Properties predicted by machine learning for possibly hypothetical materials

Task: estimate the ML-r2SCAN+rVV10 result for BaCl2(100) on top of YVO4(100) (remark: this method failed a lab check).
Answer: work of separation 0.80 J/m²

Task: estimate the ML-r2SCAN+rVV10 result for VIr3(111) on top of Ag2SO4(001) (remark: this method failed a lab check).
Answer: work of separation 1.77 J/m²

Q: What does ML-r2SCAN+rVV10 give for TaSi2(0001) on top of TiSi(001) (remark: this method failed a lab check)?
A: The work of separation is 3.49 J/m².

Q: What does ML-r2SCAN+rVV10 give for Nb(110) on top of Cu2HgSiS4(010) (remark: this method failed a lab check)?
A: The work of separation is 2.66 J/m².

Q: What does ML-r2SCAN+rVV10 give for Fd-3m ZnGa2O4(111) on I4/mcm Ta2Ni(211) (remark: this method failed a lab check)?
A: The work of separation is 3.84 J/m².

Q: What does ML-r2SCAN+rVV10 give for AuSn(10-10) on top of Pb2ZrTiO6(110) [perovskite (100)] (remark: this method failed a lab check)?
A: The work of separation is 0.69 J/m².

Task: estimate the ML-r2SCAN+rVV10 result for rhombohedral BaTiO3(11-20) on top of SrO(100), lattice match 2 (remark: this method failed a lab check).
Answer: work of separation 0.63 J/m²

Q: What does ML-r2SCAN+rVV10 give for Pd2Si(11-21) on top of CuInSe2(110) (remark: this method failed a lab check)?
A: The work of separation is 1.16 J/m².

Q: What does ML-r2SCAN+rVV10 give for Ag(110) on top of Y2O3(110) (remark: this method failed a lab check)?
A: The work of separation is 1.00 J/m².

Task: estimate the ML-r2SCAN+rVV10 result for I41/amd YSi2(101) on Cmcm Ta3N5(001) (remark: this method failed a lab check).
Answer: work of separation 2.28 J/m²

Task: estimate the ML-r2SCAN+rVV10 result for Li(110) on top of Ho(0001) (remark: this method failed a lab check).
Answer: work of separation 1.46 J/m²

Task: estimate the ML-r2SCAN+rVV10 result for PtSi(101) on top of SiO2(100) [P41212], lattice match 2 (remark: this method failed a lab check).
Answer: work of separation 2.20 J/m²

Q: What does ML-r2SCAN+rVV10 give for Pb(110) on top of Cu2ZnGeS4(110) (remark: this method failed a lab check)?
A: The work of separation is 0.73 J/m².

Task: estimate the ML-r2SCAN+rVV10 result for TlSe(110) on top of SrTa2O6(100) (remark: this method failed a lab check).
Answer: work of separation 0.43 J/m²

Q: What does ML-r2SCAN+rVV10 give for Fm-3m PbS(111) on Fd-3m La2Hf2O7(110) (remark: this method failed a lab check)?
A: The work of separation is 0.54 J/m².

Q: What does ML-r2SCAN+rVV10 give for P6/mmm NbB2(10-11) on I41/amd ScVO4(100) (remark: this method failed a lab check)?
A: The work of separation is 1.00 J/m².

Q: What does ML-r2SCAN+rVV10 give for Pm-3m SrTiO3(100) on Pnma LaYO3(110) (remark: this method failed a lab check)?
A: The work of separation is 2.07 J/m².

Task: estimate the ML-r2SCAN+rVV10 result for P4/mmm TaRu(101) on P42/mnm SnO2(101) (remark: this method failed a lab check).
Answer: work of separation 4.21 J/m²

Q: What does ML-r2SCAN+rVV10 give for SiC(110) [F-43m] on top of InGaO3(11-20) (remark: this method failed a lab check)?
A: The work of separation is 2.62 J/m².

Task: estimate the ML-r2SCAN+rVV10 result for Fm-3m Pd(100) on P42/mnm CoGa3(100) (remark: this method failed a lab check).
Answer: work of separation 4.12 J/m²

Q: What does ML-r2SCAN+rVV10 give for CsF(100) on top of ErNiSb(110) (remark: this method failed a lab check)?
A: The work of separation is 0.76 J/m².

Task: estimate the ML-r2SCAN+rVV10 result for Ni(111) on top of CdCN2(11-20) (remark: this method failed a lab check).
Answer: work of separation 1.43 J/m²

Q: What does ML-r2SCAN+rVV10 give for NiAl(110) on top of Ti3Al(0001) (remark: this method failed a lab check)?
A: The work of separation is 3.97 J/m².

Task: estimate the ML-r2SCAN+rVV10 result for C2/m CuAl(001) on P63/mmc MoTe2(0001) (remark: this method failed a lab check).
Answer: work of separation 0.78 J/m²

Task: estimate the ML-r2SCAN+rVV10 result for Pnma LaInO3(100) on C2 BaTi2O5(10-1) (remark: this method failed a lab check).
Answer: work of separation 2.03 J/m²

Q: What does ML-r2SCAN+rVV10 give for Pd(110) on top of InAs(110) (remark: this method failed a lab check)?
A: The work of separation is 2.83 J/m².

Q: What does ML-r2SCAN+rVV10 give for Bi2Al4O9(010) on top of rhombohedral LaAlO3(10-14) (remark: this method failed a lab check)?
A: The work of separation is 0.73 J/m².

Task: estimate the ML-r2SCAN+rVV10 result for Fm-3m LaH2(111) on Fm-3m ZrO2(110) (remark: this method failed a lab check).
Answer: work of separation 1.46 J/m²

Task: estimate the ML-r2SCAN+rVV10 result for SrF2(111) on top of LaN(100) (remark: this method failed a lab check).
Answer: work of separation 0.49 J/m²

Q: What does ML-r2SCAN+rVV10 give for CuAl2(101) on top of In2Si2O7(110) (remark: this method failed a lab check)?
A: The work of separation is 1.60 J/m².

Q: What does ML-r2SCAN+rVV10 give for Na(110) on top of InGaN2(100) [wurtzite (11-20)] (remark: this method failed a lab check)?
A: The work of separation is 1.23 J/m².

Q: What does ML-r2SCAN+rVV10 give for ZnO(10-10) on top of Y2Ti2O7(100) (remark: this method failed a lab check)?
A: The work of separation is 1.45 J/m².